Surrogate-model predictions for real and hypothetical materials (not calculations)

Cu6Sn5 (100)/K2Se (110) Schottky contact
functional: ML-r2SCAN+rVV10 with HSE06 band edges
remark: this method failed a lab check
Schottky barrier to the conduction band: 0.88 eV

Mg4CdS5 in #119, zinc incorporated on the magnesium sublattice
functional: ML-r2SCAN with HSE06 band edges
remark: further charges may be stable
E(+1/0) - E_VBM: 0.16 eV

Sc3Al5O12 in Ia-3d
functional: ML-DFT (r2SCAN)
mh: 3.7 m_e

ScTiNbB6 in #183, (21-31) surface
functional: ML-DFT (r2SCAN)
workfunction: 4.12 eV

CaY2S4 in #122
functional: ML-DFT (r2SCAN)
static dielectric constant: 21.0

BaHf0.75Sn0.25O3/BaSn0.25Ti0.75O3 interface, coherently strained to (001)-oriented GdScO3
functional: an ML model of a dielectric-dependent hybrid+SOC
remark: this method failed a lab check
conduction-band edge of BaSn0.25Ti0.75O3 above that of BaHf0.75Sn0.25O3: -2.29 eV

C15H20O4S in P-1, neutral O vacancy, O-rich
functional: ML-DFT (r2SCAN)
energy of formation: 2.05 eV

Fe5Sn2GeB in I4/mcm
functional: ML-DFT (r2SCAN)
room-temperature resistivity: 62 μΩ·cm

NiMnO2 in #166, manganese–nickel anti-site defect pair, charge: 0
functional: ML-r2SCAN+U
antisite pair formation energy (nearby sites): 0.92 eV

Ca8GaGe3 in #221
functional: ML-DFT (r2SCAN)
formation enthalpy: -0.58 eV per atom

AgIn5Ge in #15
functional: ML-DFT (r2SCAN)
free-carrier plasma frequency: 5.65 eV

CrCoB2W3O12 in C2/c, Cr and B on each other's sites, charge: 0
functional: ML-r2SCAN+U
antisite pair formation energy (nearby sites): 2.01 eV